Estimates, from a fitted model

# ML-estimated fundamental gap [eV]; ML-estimated rigidity modulus [GPa]; ML-estimated Debye temperature [K]; ML-estimated modulus of compression [gigapascals]
NaZnDyO3, 4.08 48.7 400 104
Na9BiS6, 2.01 15.8 280 29.0
Na7Te13As6, 0.82 11.5 170 22.5
Ag4SeI1.99Br0.01O4, 2.11 9.3 140 36.0
PdAg2SiSe4, 1.32 13.6 170 47.4
Hf1.81Zr0.19O4, 5.54 104 480 194
K3Na3GdAs3S12, 2.44 9.8 210 20.0
BeP0.92Sb0.08Se3, 2.30 16.5 220 29.6
Al0.3In0.7Sb, 0.72 24.8 230 49.7
Sr2.96La0.04Bi1.06N0.97O0.05, 0.89 36.6 260 49.9
MgAg2SiS4, 3.27 17.9 260 62
K0.1Rb0.9ErS2, 3.91 29.6 270 47.2
Sr5InIr2BrO10, 0.91 40.5 320 102
Cs2As2.94P0.06, 0.97 7.5 130 13.8
RbTbSe1.9S0.1, 2.91 24.1 220 39.6
CoAg2SiSe4, 1.63 16.1 190 52